Estimates, from a fitted model

Columns: ML-estimated room-temperature thermal conductivity [W/m·K]; ML-estimated volume per atom [Å³ per atom]; ML-estimated bulk modulus B [gigapascals]
GeSe3Ti | 1.53 23 35.3
AgCd(NO2)3 | 1.10 13.3 34.3
K3Mo2 | 14.7 42 11.3
Al16Si3C15 | 13.8 11.2 181
EuCo10Sn6 | 6.1 15.4 134
SmSbPd | 1.99 23 91
Ca2MgP2 | 2.96 24 53
YPtSe | 8.9 21 102
LiY0.4Lu0.6F4 | 4.11 11.7 85
NaCo2S2 | 3.88 16.4 53
ErAl3Zn4O10 | 5.8 11.5 155
Im-3 Mg3Co | 23.4 18.5 59
InPt3Sb | 13.0 18.3 150
MnMg2Bi2 | 2.12 27 36.1
YPrGdLuGe4O14 (C2/m, No. 12) | 2.55 13.8 137
CuBiSI2 | 0.57 29 29.6
Cs3Tl2I6Br3 | 0.263 43 10.8
RbYSe2 | 2.42 30 39.3
Cs2LiBiBr6 | 0.271 35 15.8
KGdTe2O8 | 2.78 14.5 76
LaCuGeO | 6.4 17.8 99
KSmSnSe4 | 0.90 31 22.9
Hg0.63Zn0.37Te | 0.99 31 44.1
LiInS1.8Te0.2 | 3.14 23 38.9